Estimated by a model fitted to DFT

## Si, Pd on a lattice site neighboring an interstitial vanadium atom
ML-HSE06 results
remark: shallow levels aren't counted
charge-state transition level (-/0) referenced to the VBM: 0.93 eV

## rutile SnO2 (P42/mnm), Na_Sn-Nb_Sn complex
ML-HSE06 results
binding energy (positive if they attract) (Na_Sn(-3) + Nb_Sn(+1) → Na_Sn–Nb_Sn(-2)): 1.89 eV